Machine-learning estimates, not calculations

[surrogate r²SCAN+rVV10] Cu3Al(001) on GeAsSe(001) (remark: this method failed a lab check: work of separation): work of separation per unit area = 0.68 J m⁻²
[surrogate r²SCAN+rVV10] scandium trialuminide (100) on Sr3P4(100) (remark: this method failed a lab check: work of separation): work of separation per unit area = 1.69 J m⁻²
[surrogate r²SCAN+rVV10] Nb2AlC(10-10) on tungsten ditelluride (001): work of separation per unit area = 0.93 J m⁻²
[surrogate r²SCAN+rVV10] hexagonal niobium nitride (10-10) on molybdenum disilicide (101): work of separation per unit area = 2.54 J m⁻²